{"formula": "Na3Ta3Re4Ge3Pd2O31", "sg": "P-3", "xc": "ML-r2SCAN+rVV10", "K_0 [GPa]": 61}
{"formula": "Li5Ni9SiO20", "sg": "P-1", "xc": "ML-r2SCAN+U", "shear modulus of elasticity [GPa]": 66}